ordered Cs0.5Rb0.5Ag2SbCl3F3 [C2/c, No. 15] was studied in ML-r2SCAN+rVV10, where its hole eff. mass equals 3.09 mₑ.
an Ir(100) (Fm-3m)/Pt3Te4(0001) (R-3m) stack was studied in ML-r2SCAN+rVV10 (remark: this method failed a lab check), where its work of separation per unit area equals 2.38 J/m².
A neutral holmium monovacancy (V(Ho)) in CoHoAs [P-62m, No. 189] (at the Ho-rich extreme) was studied in ML-DFT (r2SCAN), where its E_f equals 3.27 eV.
A neutral sodium monovacancy (V(Na)) in Pd4AgNa7Te8 [P-1, No. 2] (at the Na-rich extreme) was studied in ML-r2SCAN+rVV10, where its E_f equals 2.07 eV.
A tellurium monovacancy (V(Te)) in ZrOTe [P4/nmm, No. 129] was studied in ML-hybrid DFT (HSE06) (remark: further charges may be stable), where its (+/0) charge transition level above the VBM equals 0.95 eV.
Within ML-r2SCAN+U and HSE06, Ni3Fe4V6O24 [P-1] is found to have a total (electronic + ionic) dielectric constant of 13.2.
Mg3B2Cl12 [P-3, No. 147] was studied in ML-DFT (r2SCAN), where its B_0 equals 10.6 GPa.
Pm-3m ZrIr3(100) on P42/mnm MgSb2O6(101) was studied in ML-r2SCAN+rVV10 with HSE06 band edges (remark: this method failed a lab check), where its Φ_Bn equals 0.05 eV.
The (100) surface plane of HfSr2O4 [P4_2/ncm, No. 138] was studied in ML-DFT (r2SCAN), where its specific surface energy equals 1.14 J/m².
Within ML-HSE06 + spin-orbit coupling, the Ge/CdSe heterojunction, coherently strained to (001)-oriented GaAs (remark: this method failed a lab check) is found to have a barrier height for electrons going from Ge to CdSe of -0.52 eV.
Interstitial tellurium (Te(i)) in Bi3Cu3Te4Se2 [C2/m, No. 12] (under the most favorable growth conditions for the defect) was studied in ML-r2SCAN+rVV10 with HSE06 band edges (remark: further charges may be stable), where its formation energy (E_F = E_g/2) equals 1.83 eV.
Within ML-hybrid DFT (HSE06), K3TaB2O15 [Fdd2] is found to have an ion-clamped dielectric constant of 2.42.